The following values are all machine-learning estimates of the named functional's results, rather than calculations or measurements. Some random noise has been added.

With estimated HSE06, the binding energy (neutral pair relative to its separate neutral parts, positive if bound) for B at a site normally held by Si directly beside interstitial Ru in Si (Fd-3m) is 1.5 eV.
Estimated HSE06 | the ZnV cluster in silicon after capturing the Fe interstitial (remark: all defects neutral) | stepwise interstitial binding energy | 3.0 eV
With the estimated r2SCAN functional, the minimum segregation energy (interface minus semiconductor interior, at the most favourable site) for an interface between Ta3Sn and Si(110) containing a substitutional Zn atom (remark: an idealized interface) works out to -2.5 eV.
The binding energy of the added interstitial for the complex formed when a single Co interstitial joins a monovacancy with two N substituted in its first shell in Si (Fd-3m) (remark: all defects neutral), according to estimated HSE06, is 2.0 eV.
In the estimated r2SCAN description of a substitutional Zn atom in the interfacial region of Gd3Si5/SiGe(110) (remark: an idealized interface), the solute segregation energy (energy with the dopant at its preferred interface site less that with it in the semiconductor) is -1.04 eV.
For Sc occupying one Si site and substitutional Pt on the Si site on neighbouring sites in SiGe, ordered as zinc blende (the real alloy is random), we find the estimated HSE06 pair stabilization energy (energy saved by combining two neutral defects into a neutral complex) to be about 0.5 eV.
The estimated r2SCAN prediction for the segregation energy (final minus initial energy as the dopant leaves the semiconductor interior for the best interface site) of an interface between Sr and Si(110) containing interstitial Cu (remark: an idealized interface) is -1.80 eV.
For Zr on the Sn sublattice with C at a site normally held by O as its nearest neighbour in SnO (P4/nmm) (remark: all defects neutral), the pair binding energy at the estimated HSE06 level of theory is 0.49 eV.
If estimated HSE06 is used for a monovacancy with three C substituted in its first shell in Ge (Fd-3m) after capturing a single Fe interstitial, the resulting trap binding energy (last interstitial only, all species neutral, positive if trapped) is about 3.44 eV.
Our estimated r2SCAN+rVV10 estimate of the separation energy per unit area (after relaxation, impurity kept on the side that minimizes the energy) for In(101)/HfN(001) (rock salt structure) with Zr impurities at 7.1e14 cm⁻² between film and substrate (remark: this method has passed no lab check, and failed one on pairs that react) is 4.0 J/m².
Going by estimated HSE06, the neutral binding energy (referenced to the two isolated neutral defects, positive if pairing is favoured) for the 1NN complex of a single Sb atom replacing C with O at an interstitial site in 4H-SiC should be 2.16 eV.
We report the estimated r2SCAN dopant segregation energy for one Sn atom in place of a host Si atom at the plane of contact between YGa2 (relaxed from COD 1523117) and Si(001) (remark: an idealized interface) as -0.58 eV.
Modelling the S interstitial at the interface of Si(001) with an overlayer of Pt3Sn (relaxed from COD 1523555) (remark: an idealized interface) with estimated r2SCAN, one finds that the best-site segregation energy (interface minus semiconductor interior) is -1.7 eV.
For SiGe (F-43m) containing the Al-on-Ge substitution and the Ta-on-Si substitution as nearest neighbours, we find the estimated HSE06 association energy (energy released on pairing, with all species neutral) to be about 0.8 eV.
For the interface segregation energy of interstitial Al located at the Si(110)/Au2Ga boundary (remark: an idealized interface), estimated r2SCAN yields -2.99 eV.
